We used a machine-learned model to estimate what the named method would give for every value below; these are not calculations or measurements. Some random noise has been added.

Note that the estimated HSE Eb (energy cost of separating the pair) for neutral defects for the Mg_La–Ga_La complex in A-La2O3 is 0.7 eV.
The estimated HSE value of the Eb for neutral pair from neutral constituents (energy cost of separating the pair) for Na on Si's site next to interstitial N in zinc-blende SiGe (F-43m, an ordered alloy) is 1.4 eV.
For a layer of In(101) on a substrate of Al-ended LiAlO2(101) (γ-LiAlO2 structure) with an amount of Cl equivalent to 1.22 ML sandwiched between them (remark: not checked against measurements), the relaxed work of adhesion expected from estimated r²SCAN is about 0.99 J/m2.
Evaluating the binding energy (positive if they attract) (between neutral defects) for Sb on S's site next to Zr on Zn's site in zinc-blende ZnS (F-43m) with estimated HSE gives 3.10 eV.
Estimated r²SCAN | substitutional Se at the interface between LaB6 and Si(111) (remark: an idealized interface) | best-site segregation energy | -2.0 eV
Note that the estimated r²SCAN segregation energy (minimum dopant energy over interface sites minus its energy within the semiconductor) for Bi substituting for Si where MoAl5 meets Si(111) (remark: an idealized interface) is -0.6 eV.
Entry for the Cu(111)-on-MoSi-ended Mo3Si(001) (A15 structure) interface carrying B impurities at 7.4e14 cm⁻² (remark: not checked against measurements): estimated r²SCAN relaxed work of adhesion = 3.5 J/m2.
Going by estimated r²SCAN, the work of separation after relaxation for a layer of Pt(111) on a substrate of Ta3N5(110) (pseudobrookite structure) with N at a dose of 9.8e14 cm^-2 sandwiched between them (remark: not checked against measurements) should be about 0.34 J/m2.
